Surrogate-model predictions

ML-predicted HSE06 predicts that S on O's site next to Zr on Hf's site in ferroelectric orthorhombic HfO2 has a Fermi-level-dependent binding energy at the conduction band's bottom of -0.7 eV.